Formula, Space group, Case, Functional, Remark, Result
KBaIrH6, P21, -, ML-DFT-HSE06, -, high-frequency relative permittivity 3.39
amorphous As4Te65S31, -, -, ML-r²SCAN+rVV10, a learned potential made the glass, energy of formation from the elements 0.11 eV/atom
non-crystalline WSiHfOx (W:Si:Hf = 72:20:8), -, -, ML-r²SCAN+rVV10, a learned potential made the glass, energy of formation from the elements -2.44 eV/atom
In0.6875Al0.3125P0.8125Sb0.1875/In0.6875Ga0.3125As on InAs(001), -, -, ML-HSE06 with spin–orbit coupling, this method failed a lab check, CBO (In0.6875Ga0.3125As relative to In0.6875Al0.3125P0.8125Sb0.1875) -0.74 eV
Hf2YGe4, Cmcm, -, ML-DFT-r2SCAN, -, modulus of rigidity (G) 67 GPa
amorphous Al0.37Mg0.36Hf0.27O1.455, -, -, ML-r²SCAN with HSE06's shift, a learned potential made the glass; this method failed a lab check, estimated optical band gap (Tauc) 5.66 eV
Cs2CoVSe4, Fddd, -, ML-r²SCAN+rVV10, -, modulus of rigidity (G) 8.3 GPa
Ca0.58Al0.28Ta0.14 glass, -, -, ML-DFT-r2SCAN, a learned potential made the glass, mass density (ρ) 2.86 g/cc
Si/a-Sc0.8Ta0.2O1.7 interface, -, -, ML-r²SCAN with hybrid band edges, a learned potential made the glass; this method failed a lab check, conduction band offset (barrier for electrons) 1.31 eV
monoclinic ScNbO4(010) grown on cubic Sn(110), -, -, ML-r²SCAN+rVV10, this method failed a lab check, interfacial work of separation 0.45 J m-2
AgMg(110) on top of C49-structured ZrSi2(111), -, -, ML-r²SCAN+rVV10, this method failed a lab check, interfacial work of separation 1.75 J m-2
MgAg2P2S6, C2/c, -, ML-DFT-r2SCAN, -, modulus of rigidity (G) 17.1 GPa
Mo3Ga on Si(111), -, -, ML-DFT-r2SCAN, -, interface energy 0.96 J m-2
Nb3Ga2/3C-SiC(001), -, -, ML-DFT-r2SCAN, -, interface energy 2.24 J m-2
Cu2GdLiF8, I222, "(010)-oriented surface, from the bulk band edges", ML-DFT-HSE06, -, IP 9.63 eV
Cs2Rb4O, I41/acd, -, ML-DFT-r2SCAN, -, formation energy -0.45 eV/atom
C20H17N3O3, P1, -, ML-r²SCAN+rVV10, -, hole effective mass m_p* 10.3 m0
RhNiMg2Sb2, Ibam, -, ML-DFT-r2SCAN, -, estimated E_gap 0.00 eV
I4/mcm CuAl2(101) on F-43m CdS(110), -, -, ML-r²SCAN+rVV10, this method failed a lab check, interfacial work of separation 1.00 J m-2
Ba2CaGa3, P4/mmm, -, ML-DFT-r2SCAN, -, estimated E_gap 0.00 eV
amorphous Ge0.54Si0.39Ta0.07O2.035, -, -, ML-r²SCAN with HSE06's shift, a learned potential made the glass; this method failed a lab check, estimated optical band gap (Tauc) 5.47 eV
Mo3S4 on Si(001), -, -, ML-r²SCAN with HSE06 band edges, this method failed a lab check, electron barrier height 0.42 eV
amorphous Al0.64Sr0.27Ti0.09O1.41, -, -, ML-r²SCAN with HSE06's shift, a learned potential made the glass; this method failed a lab check, estimated optical band gap (Tauc) 4.78 eV
GaP/a-SiZrO4 interface, -, -, ML-r²SCAN with hybrid band edges, a learned potential made the glass; this method failed a lab check, conduction band offset (barrier for electrons) 1.90 eV